# Predictions of a model fitted to DFT for real and hypothetical materials (not simulated directly)

compound, space group, system, method, result
A15 V3Rh, -, -, ML-DFT-r2SCAN, αV/3 at 300 K 6 ×10⁻⁶ K⁻¹
hafnium, "P6/mmm, #191", isolated Cu solute atom, ML-DFT-r2SCAN, solution energy relative to the elemental solute 0.7 eV
Ca2La2BeSO12, "Pbcm, #57", -, ML-r²SCAN+rVV10, r2SCAN-BTE orientationally averaged lattice thermal conductivity at 300 K in the isotopically pure limit 2.4 W/(m K)
Zn2PtO4, "Imma, #74", evaluated at temperature T = 300 K, ML-DFT-r2SCAN, kL (no isotope scattering) 20 W/(m K)